Estimates, from a fitted model

For each compound: ML-estimated C12 [gigapascals]; ML-estimated melting point [K]; ML-estimated volume per atom [Å³]; ML-estimated Hill shear modulus [GPa]
Cu3Si | 110 1219 11.92 61
cubic Mo3Ge6W (space group Im-3m) | 120 1744 15.29 122
CHoNi2Si2 | 110 1748 13.35 78
Ru2Cr2Rb3Br3Cl12 | 13 679 26.8 8.3
CeSb3 | 41 1489 28.0 32.9
Pd0.98Au0.02 | 170 1782 14.93 46.5
Er0.8Sc0.2 | 31 1573 29.3 28.1
AlCs4 | 3.2 375 83.2 1.32
cubic CoMnP2 (space group Fm-3m) | 70 1475 11.92 119
Ni2IrSi4Te2 | 68 1341 17.36 47.6
Pb2Lu2Dy2Rb2O11 | 72 1835 14.77 56
NiLa | 46 1138 22.9 13.8
cubic MnSi2 (space group P4132) | 79 1434 12.27 112
Co2O | 130 1550 10.38 45.2
rhombohedral Sr2GeTe4 (space group R-3) | 17 1221 34.7 11.8
Cd0.7Sr0.3CO3 | 80 1288 11.92 30.5
GeC | 110 2030 11.92 164
TiEu2As2O10 | 58 1587 13.15 48.4
Sm2KSCl5 | 19 1046 27.0 15.5
Al0.8Co5.8144Fe0.5056W0.88 | 170 1557 11.50 105
BaBF5 | 30 782 13.49 21.2
V0.7W0.3 | 170 2282 14.42 58
B2GeMo5 | 160 2367 12.71 139
Ni2Ga2YN | 90 1431 13.86 68